Machine-learning estimates, not calculations

According to surrogate r²SCAN+rVV10, R-3m Bi4Se3(0001) on Im-3m Cs(110) has a work of separation W_sep of 0.79 J m-2.

According to surrogate r²SCAN+rVV10, a ScS (100)/YCu₅ (101̄0) stack has a work of separation W_sep of 1.46 J m-2.

According to surrogate r²SCAN+rVV10, a MgCu₂ (111)/MgB₄ (100) stack (remark: this method failed a lab check: work of separation) has a work of separation W_sep of 2.09 J m-2.

At the surrogate r²SCAN+rVV10 level, a RuAl (110)/Ti₅Al₂C₃ (0001) stack shows a work of separation W_sep of 5.01 J m-2.

At the surrogate r²SCAN+rVV10 level, a PrH₂ (111)/Ru (101̄0) stack shows a work of separation W_sep of 3.33 J m-2.

At the surrogate r²SCAN+rVV10 level, a Nb₆C₅ (021)/YB₆ (110) stack shows a work of separation W_sep of 3.27 J m-2.

At the surrogate r²SCAN+rVV10 level, a LaS (100)/Ta₄N₅ (100) stack shows a work of separation W_sep of 1.87 J m-2.

According to surrogate r²SCAN+rVV10, P4132 Ta3Al2C(100) on Fm-3m KBr(100) (remark: this method failed a lab check: work of separation) has a work of separation W_sep of 0.62 J m-2.

According to surrogate r²SCAN+rVV10, a Ba₂ZnO₃ (001)/CuCl (110) stack has a work of separation W_sep of 1.03 J m-2.

At the surrogate r²SCAN+rVV10 level, P21/m Pt6Si5(001) on F-43m BN(110) (remark: this method failed a lab check: work of separation) shows a work of separation W_sep of 1.26 J m-2.

At the surrogate r²SCAN+rVV10 level, a BiSe₂ (101̄)/GaF₃ (112̄0) stack shows a work of separation W_sep of 0.57 J m-2.

At the surrogate r²SCAN+rVV10 level, a RbAu (110)/tetragonal GeO₂ (110) stack shows a work of separation W_sep of 0.66 J m-2.

At the surrogate r²SCAN+rVV10 level, a Nb₂Se₉ (010)/KHoS₂ (101̄4) stack shows a work of separation W_sep of 0.52 J m-2.

At the surrogate r²SCAN+rVV10 level, P63/mcm Ti5Si3(10-10) on Fm-3m SrO(100) (remark: this method failed a lab check: work of separation) shows a work of separation W_sep of 1.65 J m-2.

According to surrogate r²SCAN+rVV10, a LaNi₂ (111)/InSb (110) stack (remark: this method failed a lab check: work of separation) has a work of separation W_sep of 1.82 J m-2.

At the surrogate r²SCAN+rVV10 level, P-3m1 Mg3Sb2(10-11) on Pbcm PbO(100) shows a work of separation W_sep of 0.35 J m-2.

According to surrogate r²SCAN+rVV10, C2/m CoGe(110) on Fm-3m Ni(110) has a work of separation W_sep of 3.84 J m-2.

According to surrogate r²SCAN+rVV10, Fd-3m MgCu2(111) on R-3c Fe2O3(0001) (remark: this method failed a lab check: work of separation) has a work of separation W_sep of 3.48 J m-2.

At the surrogate r²SCAN+rVV10 level, an Ir₃Si (101)/LaCd (100) stack shows a work of separation W_sep of 3.88 J m-2.

According to surrogate r²SCAN+rVV10, a Fe₃O₄ (110)/LaLuO₃ (100) stack (remark: this method failed a lab check: work of separation) has a work of separation W_sep of 2.45 J m-2.

At the surrogate r²SCAN+rVV10 level, Fd-3m LuRh2(100) on I-42d CaGeN2(110) (remark: this method failed a lab check: work of separation) shows a work of separation W_sep of 2.78 J m-2.

According to surrogate r²SCAN+rVV10, Fm-3m Pd(111) on P6/mmm TiB2(10-11) has a work of separation W_sep of 4.18 J m-2.

At the surrogate r²SCAN+rVV10 level, a HfW₂ (100)/SrGa₄ (112) stack shows a work of separation W_sep of 3.27 J m-2.

At the surrogate r²SCAN+rVV10 level, a Zr (101̄1)/Ti₄O₅ (101) stack shows a work of separation W_sep of 3.5 J m-2.